Estimates for ideal, clean interfaces

According to surrogate r2SCAN+rVV10, Cmcm CaPtO3(001) on Fm-3m SrTe(100) has an ideal work of separation (W_sep) of 1.02 J/m2.
According to surrogate r2SCAN+rVV10, BaSrTi2O6(100) [perovskite (110)] with a Hf5Ge3(10-10) overlayer (remark: this method failed a lab check: work of separation) has an ideal work of separation (W_sep) of 2.62 J/m2.
At the surrogate r2SCAN+rVV10 level, ScPd3(100) with a CuS2(110) overlayer shows an ideal work of separation (W_sep) of 3.14 J/m2.
At the surrogate r2SCAN+rVV10 level, I-42d AgAlS2(101) on Fd-3m Ge(100) shows an ideal work of separation (W_sep) of 0.89 J/m2.